Rough figures, taken from calculations and perturbed at random

crystal	symmetry	case	functional	remark	result
α-Al2O3	-	V_O defect and Y substituting for Al side by side	approximate HSE06	-	defect-pair binding energy for Y_Al(0) + v_O(+1) → Y_Al–v_O(+1) 1.47 eV
anatase TiO2	I41/amd	Al_Ti-V_O complex	approximate HSE06	the host may rearrange around Al_Ti(+1)	binding energy when E_F lies at the host's own trapped hole's level 0.4 eV
zinc-blende ZnSe	F-43m	substitutional Al on the Zn site and a single Cl atom replacing Se on neighbouring sites	approximate HSE06	the host may rearrange around Al_Zn–Cl_Se(0)	binding energy in the neutral charge state 0.5 eV
rhombohedral LaAlO3	R-3c	Sr on La's site next to Sr on La's site	approximate HSE06	-	charge-conserving binding energy for Sr_La(0) + Sr_La(0) → Sr_La–Sr_La(0) -0.05 eV
wurtzite GaN	-	substitutional Mg on the Ga site immediately neighbouring the B_Ga substitutional defect	approximate HSE06	-	binding energy (positive if they attract) (Fermi level at mid-gap) -0.04 eV
diamond cubic Si	-	C_Si-Ni_i complex	approximate HSE06	-	binding energy for all-neutral constituents 0.21 eV
germanium	-	nearest-neighbor pair of a hydrogen atom at an interstitial site and a hydrogen interstitial	approximate HSE06	-	binding energy for H_i(-1) + H_i(+1) → H_i–H_i(0) 1.91 eV
sinoite (Si2N2O)	-	one F atom in place of a host O atom paired with one F atom in place of a host O atom at nearest-neighbour distance	approximate HSE06	-	fixed-charge binding energy for F_O(-1) + F_O(-1) → F_O–F_O(-2) -0.37 eV
wurtzite AlN	-	vacancy left by a missing Al atom and an interstitial H atom side by side	approximate HSE06	v_Al can rearrange into a lower defect	energy gain upon v_Al(-1) + H_i(+1) → v_Al–H_i(0) 4.01 eV
zinc-blende CdTe	-	Na on Cd's site next to interstitial H	approximate HSE06	-	binding energy of the pair in charge state 0 0.57 eV
zinc-blende AlAs	-	nearest-neighbor pair of a Te_As substitution and Si at an Al site	approximate HSE06	-	neutral-state association energy 0.78 eV
α-quartz SiO2	P3221	S substituting for O beside Ga substituting for Si	approximate HSE06	-	binding energy (positive if they attract) (Ga_Si(0) + S_O(+1) → Ga_Si–S_O(+1)) 3.08 eV
HfZrO4	Pc	Sr_Hf-Ta_Hf pair, an ordered alloy	approximate HSE06	some electrons of Sr_Hf–Ta_Hf(-5) may be the host's own; Sr_Hf–Ta_Hf(-5) may not be converged; some electrons of Ta_Hf(-3) may be the host's own	energy released by the reaction Sr_Hf(-2) + Ta_Hf(-3) → Sr_Hf–Ta_Hf(-5) -0.62 eV
zinc-blende GaAs	-	nearest-neighbour pair of one As atom in place of a host Ga atom and the H_i defect	approximate HSE06	-	association energy for As_Ga(0) + H_i(+1) → As_Ga–H_i(+1) 1.5 eV
tetragonal SrTiO3	I4/mcm	complex of a single F atom replacing O and the Sr monovacancy at nearest-neighbour separation	approximate HSE06	sensitive to the host's soft mode; the perfect host can distort, which the reference lacks	binding energy of the -1 complex -0.16 eV
InGaZnO4	P2/m	N in place of one O atom paired with a H_i interstitial, an ordered alloy	approximate HSE06	-	E_B (neutral) 2.68 eV
4H-SiC	P63mc	P on Si's site next to interstitial C	approximate HSE06	-	binding energy (positive if they attract) (P_Si(+1) + C_i(-1) → P_Si–C_i(0)) 1.28 eV
bixbyite In2O3	-	single Mo atom replacing In as a nearest neighbour of F at a site normally held by O	approximate HSE06	-	binding energy in the neutral charge state -0.67 eV
hexagonal BN	-	N on B's site next to interstitial H	approximate HSE06	-	Fermi-level-dependent binding energy at mid-gap 1.88 eV
cubic Y2O3	Ia-3	nearest-neighbour pair of an interstitial H atom and the N_O substitutional defect	approximate HSE06	-	E_B (neutral) 4.35 eV
monoclinic ZrO2	-	nearest-neighbor pair of yttrium in place of one zirconium atom and carbon replacing an oxygen atom	approximate HSE06	-	pair binding energy for a Fermi level at mid-gap 0.99 eV
ceria (CeO2)	Fm-3m	substitutional Sc on the Ce site paired with a vacancy on the O sublattice at nearest-neighbour distance	approximate HSE06	-	energy released by the reaction Sc_Ce(0) + v_O(+2) → Sc_Ce–v_O(+2) 0.28 eV
β-Si3N4	-	B on the Si site next to P on the Si site	approximate HSE06	-	complex binding energy with E_F at the valence band's top 0.4 eV
monoclinic HfO2	P21/c	S on O's site next to W on Hf's site	approximate HSE06	a level of S_O–W_Hf may be missing	binding energy of the complex formed via S_O(0) + W_Hf(-1) → S_O–W_Hf(-1) 1.3 eV